ML-r²SCAN predicts that a neutral tungsten vacancy defect ($\mathrm{Vac_{W}}$) in WIr$_{4}$Pt$_{5}$ (space group P4/mmm, no. 123) (W-rich chemical potentials) has a formation enthalpy of 1.3 eV.

ML-r²SCAN gives glassy Ti$_{0.87}$Zr$_{0.13}$O$_{0.8}$N$_{0.8}$ (remark: a learned potential made the glass) a static relative permittivity of 36.

ML-r2SCAN+rVV10 with HSE06 band edges gives rock-salt ThP(100) on top of 2H-AgAlO$_{2}$(10-10) (remark: this method failed a lab check) an electron Schottky barrier of 0.5 eV.

ML-r2SCAN+rVV10 gives a CoAl(110)/Ti-terminated 211 MAX-structured Ti$_{2}$SnC(0001) stack (remark: this method failed a lab check) an ideal work of separation (W$_{sep}$) of 4.6 J/m^2.

ML-r²SCAN predicts that the NaSiB$_{6}$(31-1) surface (space group C2/m, no. 12) has an ionization potential of 4.2 eV.

ML-r²SCAN predicts that Li$_{6}$O$_{2}$(O$_{2}$) (space group P2$_{1}$/c, no. 14) has a static ε$_{r}$ of 9.

ML-r2SCAN with HSE06 band edges predicts that a Sc$_{5}$Si$_{3}$/4H-SiC(000-1) Schottky junction (remark: this method failed a lab check) has an electron Schottky barrier of 1.2 eV.

ML-r²SCAN predicts that Sr$_{3}$TiNb$_{4}$O$_{15}$ (space group I-4, no. 82) has a m$_{e}$* of 1.9 mₑ.

ML-r2SCAN+rVV10 with HSE06 band edges gives the Os(10-10)/monolayer α-In$_{2}$Se$_{3}$ (tetrahedral In down) contact (remark: this method failed a lab check) an electron Schottky barrier of 0.2 eV.

ML-r²SCAN gives SnSeO$_{4}$ (space group Pna2$_{1}$, no. 33) an optical dielectric constant calculated with r2SCAN of 3.8.

ML-HSE06 + spin-orbit coupling predicts that the AlAs/In$_{0.3125}$Al$_{0.625}$Ga$_{0.0625}$As heterojunction grown on GaAs(001) (remark: this method failed a lab check) has a conduction-band offset (second layer minus the first layer) of 0.1 eV.

ML-DD-RSH-CAM predicts that a hydrogen interstitial ($\mathrm{H_{i}}$) in silver tantalate (space group Cm, no. 8) (remark: further charges may be stable) has a trap level E$_{t}$ − E$_{v}$ (+/0) of 3.7 eV.